a ScHf/ZrO2 stack, interfacial oxygen 2 nm⁻² was studied in ML-r2SCAN (remark: a learned potential made the glass; this method failed a lab check), where its effective work function equals 3.5 eV.
Within ML-r2SCAN, an Ir3Ga/HfO2 stack (remark: a learned potential made the glass; this method failed a lab check) is found to have an effective work function of 4.5 eV.
Within ML-r2SCAN, a Ti3Al/HfO2 stack (remark: a learned potential made the glass; this method failed a lab check) is found to have an effective work function of 3.6 eV.
a crystalline TaTi/Al2O3 stack was studied in ML-r2SCAN (remark: a learned potential made the glass; this method failed a lab check), where its effective work function equals 3.8 eV.
Within ML-r2SCAN, a Ba3Mo/HfSiO4 stack, interfacial oxygen 7 nm⁻² (remark: a learned potential made the glass; this method failed a lab check) is found to have an effective work function of 3.6 eV.
Nb3Pt on amorphous ZrO2 with 2 O/nm² between them was studied in ML-r2SCAN (remark: a learned potential made the glass; this method failed a lab check), where its effective work function equals 3.9 eV.
an Os3Sr/HfO2 stack was studied in ML-r2SCAN (remark: a learned potential made the glass; this method failed a lab check), where its effective work function equals 3.4 eV.
an Al3Cd/SiO2 stack was studied in ML-r2SCAN (remark: a learned potential made the glass; this method failed a lab check), where its effective work function equals 3.8 eV.
Within ML-r2SCAN, a crystalline Zr3MoC4/HfO2 stack (remark: a learned potential made the glass; this method failed a lab check) is found to have an effective work function of 4.2 eV.
Within ML-r2SCAN, a largely disordered CrMg/ZrO2 stack (remark: a learned potential made the glass; this method failed a lab check) is found to have an effective work function of 3.5 eV.
Within ML-r2SCAN, largely disordered AlTl on amorphous ZrO2 with 2 O/nm² between them (remark: a learned potential made the glass; this method failed a lab check) is found to have an effective work function of 3.6 eV.
Within ML-r2SCAN, a Ni3W/ZrO2 stack, interfacial oxygen 4.5 nm⁻² (remark: a learned potential made the glass; this method failed a lab check) is found to have an effective work function of 4.6 eV.
Within ML-r2SCAN, a CoSi3/HfO2 stack (remark: a learned potential made the glass; this method failed a lab check) is found to have an effective work function of 3.8 eV.
a largely disordered Hf3Ca/Al2O3 stack was studied in ML-r2SCAN (remark: a learned potential made the glass; this method failed a lab check), where its effective work function equals 3.3 eV.
Within ML-r2SCAN, a Re3Ag/Al2O3 stack (remark: a learned potential made the glass; this method failed a lab check) is found to have an effective work function of 4.1 eV.
a CdTa/SiO2 stack was studied in ML-r2SCAN (remark: a learned potential made the glass; this method failed a lab check), where its effective work function equals 3.8 eV.
a largely disordered Sr3Ta/ZrO2 stack, interfacial oxygen 4.5 nm⁻² was studied in ML-r2SCAN (remark: a learned potential made the glass; this method failed a lab check), where its effective work function equals 3.4 eV.
Within ML-r2SCAN, a TcSc/SiO2 stack (remark: a learned potential made the glass; this method failed a lab check) is found to have an effective work function of 3.4 eV.
Within ML-r2SCAN, a largely disordered Pt3Pb/Al2O3 stack, interfacial oxygen 2 nm⁻² (remark: a learned potential made the glass; this method failed a lab check) is found to have an effective work function of 5.3 eV.
Within ML-r2SCAN, a Pt3Ta/SiO2 stack (remark: a learned potential made the glass; this method failed a lab check) is found to have an effective work function of 4.7 eV.
a largely disordered AgPb/ZrO2 stack, interfacial oxygen 2 nm⁻² was studied in ML-r2SCAN (remark: a learned potential made the glass; this method failed a lab check), where its effective work function equals 4.5 eV.
Within ML-r2SCAN, crystalline TaVN2 on amorphous ZrO2 with 4.5 O/nm² between them (remark: a learned potential made the glass; this method failed a lab check) is found to have an effective work function of 4.7 eV.
Within ML-r2SCAN, a crystalline TiWC2/ZrO2 stack (remark: a learned potential made the glass; this method failed a lab check) is found to have an effective work function of 4.1 eV.
an Al3Re/ZrO2 stack was studied in ML-r2SCAN (remark: a learned potential made the glass; this method failed a lab check), where its effective work function equals 3.7 eV.
a crystalline Pd/HfO2 stack was studied in ML-r2SCAN (remark: a learned potential made the glass; this method failed a lab check), where its effective work function equals 5.2 eV.
a Sb3Rh/ZrO2 stack was studied in ML-r2SCAN (remark: a learned potential made the glass; this method failed a lab check), where its effective work function equals 4.7 eV.
crystalline TaWC2 on amorphous HfO2 with 2 O/nm² between them was studied in ML-r2SCAN (remark: a learned potential made the glass; this method failed a lab check), where its effective work function equals 4.8 eV.
Within ML-r2SCAN, a crystalline Ru3W/ZrO2 stack (remark: a learned potential made the glass; this method failed a lab check) is found to have an effective work function of 4.3 eV.
Within ML-r2SCAN, Bi3Au on amorphous HfSiO4 (remark: a learned potential made the glass; this method failed a lab check) is found to have an effective work function of 4.4 eV.
Within ML-r2SCAN, a crystalline Ag3Ta/HfO2 stack (remark: a learned potential made the glass; this method failed a lab check) is found to have an effective work function of 3.9 eV.
Within ML-r2SCAN, crystalline HfRe on amorphous HfO2 with 4.5 O/nm² between them (remark: a learned potential made the glass; this method failed a lab check) is found to have an effective work function of 3.8 eV.
an AuSr/SiO2 stack was studied in ML-r2SCAN (remark: a learned potential made the glass; this method failed a lab check), where its effective work function equals 2.9 eV.